# Predictions of a model fitted to DFT

Calculations on TaCOF7 (Cm) with ML-r2SCAN yield an electron effective mass of 17.3 electron masses.
With ML-r2SCAN, we obtain for K4Ge(P2S6)2 (P-1) an electron effective mass of 2.43 electron masses.
Calculations on the yttrium copper sulfide YCu3S3 (R-3) with ML-r2SCAN yield an electron effective mass of 0.88 electron masses.
With ML-r2SCAN, we obtain for Rb3LaTa4Ni2O15 (P-1) an electron effective mass of 1.48 electron masses.
Calculations on Ti3Bi4Se2S2O8 (C2) with ML-r2SCAN yield an electron effective mass of 0.60 electron masses.
Calculations on Sr3Al6Te9As8 (C2/m) with ML-r2SCAN+rVV10 yield an electron effective mass of 0.49 electron masses.
With ML-r2SCAN+U, we obtain for V2SO6 (C2221) an electron effective mass of 5.2 electron masses.
Calculations on C20H14S2 (P-1) with ML-r2SCAN+rVV10 yield an electron effective mass of 3.1 electron masses.
With ML-r2SCAN+rVV10, we obtain for NpHCl6 (C2/m) an electron effective mass of 14.0 electron masses.
Calculations on AcFe(SbO4)2 (P3_112) with ML-r2SCAN+U yield an electron effective mass of 9.6 electron masses.
With ML-r2SCAN+rVV10, we obtain for K2ScCdAgSe4 (P3m1) an electron effective mass of 0.68 electron masses.
Calculations on RbHI2 (I4/mcm) with ML-r2SCAN+rVV10 yield an electron effective mass of 0.44 electron masses.
With ML-r2SCAN+rVV10, we obtain for NaGeTe2 (C2/c) an electron effective mass of 0.39 electron masses.
Calculations on C9H18I2N6OS (P-1) with ML-r2SCAN+rVV10 yield an electron effective mass of 6.9 electron masses.
With ML-r2SCAN, we obtain for Bi2O2S (I4/mmm) an electron effective mass of 0.225 electron masses.
With ML-r2SCAN+rVV10, we obtain for Ti4Al3CrO12F4 (Pbca) an electron effective mass of 5.4 electron masses.
With ML-r2SCAN+rVV10, we obtain for the potassium barium selenide KBaSe3 (P-1) an electron effective mass of 0.53 electron masses.
With ML-r2SCAN, we obtain for the hafnium thorium aluminum fluoride Hf2ThAlF15 (C2) an electron effective mass of 22.6 electron masses.
With ML-r2SCAN, we obtain for CsGaCO4 (Cm) an electron effective mass of 0.56 electron masses.
Calculations on the radium tin fluoride RaSnF6 (Fm-3m) with ML-r2SCAN yield an electron effective mass of 0.65 electron masses.
Calculations on Ba3Cr3Sb2O16 (P1) with ML-r2SCAN+U yield an electron effective mass of 18.2 electron masses.
With ML-r2SCAN, we obtain for Pb2SF4 (R-3m) an electron effective mass of 0.72 electron masses.
Calculations on the strontium niobium nitride Sr5NbN5 (Cm) with ML-r2SCAN yield an electron effective mass of 0.47 electron masses.
Calculations on the calcium bismuth rhodium oxide Ca3Bi2Rh6O15 (Pnma) with ML-r2SCAN yield an electron effective mass of 1.79 electron masses.
Calculations on the calcium aluminum oxide CaAl12O19 (P6_3mc) with ML-r2SCAN yield an electron effective mass of 0.45 electron masses.
Calculations on the scandium tantalum oxide ScTaO4 (I4_1md) with ML-r2SCAN+rVV10 yield an electron effective mass of 1.55 electron masses.
With ML-r2SCAN, we obtain for the yttrium gallium oxide Y4Ga2O9 (P2_1/c) an electron effective mass of 0.49 electron masses.
With ML-r2SCAN, we obtain for RaSi7N10 (Pc) an electron effective mass of 0.62 electron masses.
With ML-r2SCAN+rVV10, we obtain for NaCrP2S6 (P-3) an electron effective mass of 6.8 electron masses.
Calculations on the barium titanium cadmium selenide Ba2TiCdSe8 (P-42m) with ML-r2SCAN+rVV10 yield an electron effective mass of 1.38 electron masses.
With ML-r2SCAN, we obtain for TlCr3Te3 (P63/m) an electron effective mass of 0.64 electron masses.
Calculations on KVP2O7 (P2_1/c) with ML-r2SCAN+U yield an electron effective mass of 13.4 electron masses.